Surrogate-model predictions

ML-HSE06 run on wurtzite ZnO in P63mc, C-on-O substitution paired with a Mg-on-Zn substitution finished: pairing energy ((C_{O}-Mg_{Zn})[0] from C_{O}[0] + Mg_{Zn}[0], positive = bound) = -0.35 eV
ML-predicted HSE06 run on hexagonal GeO2, La-on-Ge substitution paired with a P-on-Ge substitution finished: pairing energy ((La_{Ge}-P_{Ge})[0] from La_{Ge}[-1] + P_{Ge}[+1], positive = bound) = 1.35 eV